Predictions of a model fitted to DFT for known or invented materials (not simulated directly).

ML-HSE06+D3 run on Rb3Li2GeAs3 in C2/m finished: predicted band gap = 1.18 eV
ML-r2SCAN meta-GGA run on Hf5Si3O16 in C2, (11-1) surface finished: surface energy = 1.36 J/m2
ML-r2SCAN meta-GGA run on Al1 Ge1 Ta2 in P1̄ finished: plasma frequency = 3.19 eV
ML-r2SCAN, quasi-harmonic to first order run on Ba1 Cs2 Se5 Ti1 in P2₁ finished: mean linear thermal expansion at 300 K by r2SCAN = 26.0 10⁻⁶/K
ML-r2SCAN meta-GGA run on RbBa2Sr2Ca2H5S4 in C2/m finished: electronic permittivity by r2SCAN = 3.94
ML-r2SCAN+rVV10 with HSE06 band edges run on Pnnm NiSb₂ (101)/Pm3̄m BaZrO₃ (110) interface (remark: this method failed a lab check) finished: electron barrier = 1.30 eV
ML-r2SCAN meta-GGA run on Ga1 Ge5 In1 Sr2 in P4/mmm finished: plasma frequency = 5.15 eV
ML-r2SCAN+rVV10 run on Ba(110) on LiNbO3(11−20) (lithium niobate structure) (remark: this method failed a lab check) finished: work of separation = 1.53 J/m²
ML-r2SCAN+rVV10 with HSE06 band edges run on Fm3̄m TaN (100)/P3₁21 GaPO₄ (101̄2) interface, coincidence cell 2 (remark: this method failed a lab check) finished: electron barrier = 2.06 eV
ML-r2SCAN meta-GGA run on ordered In₁.₅Ga₀.₅O₃ in Pnma finished: hole mass = 4.9 m_e
ML-r2SCAN+rVV10 with HSE06 band edges run on Pn-3m Cu2O(111) on P-43m Cu3TaS4(100) finished: valence offset (film less substrate) = 0.95 eV
ML-r2SCAN meta-GGA run on PdAuSn4 in P4/mmm finished: shear modulus = 14.9 GPa
ML-r2SCAN with hybrid band edges run on single-layer MoS₂ with an a-Nb₀.₆Si₀.₄O₂.₃ overlayer (remark: a learned potential made the glass; this method failed a lab check) finished: electron barrier = 0.67 eV
ML-r2SCAN+rVV10 with HSE06 band edges run on C2/m CuAl (001)/Cmcm Ta₃N₅ (001) interface (remark: this method failed a lab check) finished: electron barrier = 0.13 eV
ML-r2SCAN+rVV10 with HSE06 band edges run on Pm3̄m Ba₃SnO (100)/Pnma SrSnO₃ (001) interface, coincidence cell 2 (remark: this method failed a lab check) finished: electron barrier = -0.02 eV
ML-r2SCAN meta-GGA run on S8 Se8 Ti1 W7 (101̄2) in P3m1 finished: surface energy = 1.22 J/m2